Rough figures, taken from calculations and perturbed at random.

Within approximate DFT (r2SCAN), the (+/2+) CTL above the VBM for Ti on Hf's site next to a vacancy of O in HfSiO4 (I41/amd) comes to 2.14 eV.
If you need the conduction-band edge of the top layer above that of the bottom layer for the MgAl2S4/MoSe2 vdW heterojunction, approximate r²SCAN+rVV10 with HSE06 band edges gives about 0.82 eV.
Applied to the SrFI/PtS2 vdW heterojunction (remark: this method failed a lab check: barrier for holes), approximate r²SCAN+rVV10 with HSE06 band edges gives the valence-band edge of the bottom layer above that of the top layer as 0.72 eV.
The entry for the cubic CdS(110)/cubic BaZrO3(110) heterointerface records the approximate r²SCAN+rVV10 with HSE06 band edges conduction-band edge of the film above that of the substrate as -0.84 eV.
